{"compound": "amorphous As78Ti13Y9 oxynitride with 31% N", "method": "an ML model of a learned potential", "mass density ρ_m [g/cm3]": 4.25}
{"compound": "amorphous La52Se42Al6 oxide", "method": "an ML model of a learned potential", "mass density ρ_m [g/cm3]": 5.01}
{"compound": "a-Al₈As₆₈Sb₂₄ (at.%)", "method": "an ML model of a learned potential", "mass density ρ_m [g/cm3]": 5.03}
{"compound": "a-La₀.₅₇Si₀.₃₃Y₀.₁O₁.₀₅₂N₀.₄₀₉", "method": "an ML model of a learned potential", "mass density ρ_m [g/cm3]": 5.26}
{"compound": "a-As₂₉Se₇₁ (at.%)", "method": "an ML model of a learned potential", "mass density ρ_m [g/cm3]": 4.21}
{"compound": "a-(La₂O₃)₀.₃₂₈(SiO₂)₀.₅₄(Ta₂O₅)₀.₁₃₁", "method": "an ML model of a learned potential", "mass density ρ_m [g/cm3]": 5.36}
{"compound": "a-Ge₂₆Sb₇S₆₇ (at.%)", "method": "an ML model of a learned potential", "mass density ρ_m [g/cm3]": 2.67}
{"compound": "a-Ta₀.₅₉Y₀.₄₁O₁.₁₅₆N₀.₆₂₃", "method": "an ML model of a learned potential", "mass density ρ_m [g/cm3]": 6.09}
{"compound": "a-Si₀.₄₂Sr₀.₃₅Al₀.₂₃O₀.₈₄₉N₀.₄₅₇", "method": "an ML model of a learned potential", "mass density ρ_m [g/cm3]": 3.49}
{"compound": "a-(TiO₂)₀.₄₇₆(La₂O₃)₀.₁₉(SiO₂)₀.₂₃₈(MgO)₀.₀₉₅", "method": "an ML model of a learned potential", "mass density ρ_m [g/cm3]": 4.68}
{"compound": "amorphous Ta53Si34Ti13 oxide", "method": "an ML model of a learned potential", "mass density ρ_m [g/cm3]": 4.82}
{"compound": "a-Si₀.₉₁In₀.₀₄Sc₀.₀₅O₁.₆₂₃N₀.₂₂₁", "method": "an ML model of a learned potential", "mass density ρ_m [g/cm3]": 2.47}
{"compound": "a-(SiO₂)₀.₅₉(TiO₂)₀.₄₁", "method": "an ML model of a learned potential", "mass density ρ_m [g/cm3]": 2.75}
{"compound": "a-Ga₄Ge₆Sb₂₇Se₆₃ (at.%)", "method": "an ML model of a learned potential", "mass density ρ_m [g/cm3]": 4.92}
{"compound": "a-Si₀.₈₂Mg₀.₁₃Sc₀.₀₅O₁.₂₇₄N₀.₃₈₁", "method": "an ML model of a learned potential", "mass density ρ_m [g/cm3]": 2.58}
{"compound": "a-Si₀.₈₃Y₀.₁₇O₁.₆₉₄N₀.₁₄₇", "method": "an ML model of a learned potential", "mass density ρ_m [g/cm3]": 2.76}
{"compound": "a-As₃₃Se₆₇ (at.%)", "method": "an ML model of a learned potential", "mass density ρ_m [g/cm3]": 4.23}
{"compound": "a-Ta₀.₅Al₀.₂₅Si₀.₂₅O₁.₀₆₂N₀.₇₀₈", "method": "an ML model of a learned potential", "mass density ρ_m [g/cm3]": 5.73}
{"compound": "amorphous Al49Si23Sc19Ti9 oxynitride with 25% N", "method": "an ML model of a learned potential", "mass density ρ_m [g/cm3]": 3.12}
{"compound": "a-Si₇As₈Te₄₂Se₄₃ (at.%)", "method": "an ML model of a learned potential", "mass density ρ_m [g/cm3]": 4.72}
{"compound": "a-Ga₁₁Si₁₀Te₅₂Se₂₇ (at.%)", "method": "an ML model of a learned potential", "mass density ρ_m [g/cm3]": 4.80}
{"compound": "a-Si₁₈Sb₂₄Se₅₈ (at.%)", "method": "an ML model of a learned potential", "mass density ρ_m [g/cm3]": 4.16}
{"compound": "a-(Al₂O₃)₀.₅₃₈(TeO₂)₀.₄₆₂", "method": "an ML model of a learned potential", "mass density ρ_m [g/cm3]": 3.71}
{"compound": "amorphous Al61La21Ta14Si4 oxide", "method": "an ML model of a learned potential", "mass density ρ_m [g/cm3]": 4.72}